# Machine-learning estimates for materials that may not exist

Crystal, Symmetry, System, Theory, Remark, Result
Zr5ScAl3Zn3, P3m1, -, ML-DFT-r2SCAN, without LO-TO splitting, ω_max(Γ) 342 cm^-1
Fm-3m Pd(100) on F-43m BP(100), -, -, ML-r²SCAN+rVV10, this method failed a lab check, interfacial work of separation 3.9 J m⁻²
LiS2Tb, P43212, -, ML-r²SCANh, -, static εr 15
tetragonal ZrO2(001) deposited on Cu3Al(100), -, -, ML-r²SCAN+rVV10, this method failed a lab check, interfacial work of separation 1.4 J m⁻²
CaMg2As2(10-11) on top of ScF3(100), -, -, ML-r²SCAN+rVV10 with HSE06 band edges, -, Ev(film) - Ev(substrate) 6.6 eV
PbPdSe, P213, (100) facet, ML-DFT-r2SCAN, -, specific surface energy 0.5 J m⁻²
Be6FeCo2Ni3, R-3m, (10-10) surface, an ML model of the study of adsorption in HSE06+D4 (starting from r²SCAN's structures), -, S adsorption energy (HSE06+D4) -2.7 eV
"Al0.75Ga0.25As0.5625Sb0.4375/In0.5625Al0.4375As0.25P0.75 heterostructure, strained to AlAs (110)", -, -, ML-HSE06 + SOC, this method failed a lab check, Ev(first layer) - Ev(second layer) 0.7 eV
Nb10Pd9Rh6, P41, -, ML-DFT-r2SCAN, -, formation enthalpy -0.4 eV atom⁻¹
GdNiSn2, Pnma, (201) facet, ML-DFT-r2SCAN, -, E_vac − EF 4.0 eV
Ag2Rh2SiS6, C2/m, "(010) surface, from the bulk band edges", ML-DFT-HSE06, -, ionization potential (IP) 6.4 eV
ML ZrSe2/TiN(110) interface, -, -, ML-r²SCAN+rVV10 with HSE06 band edges, this method failed a lab check, Schottky barrier Φn 0.2 eV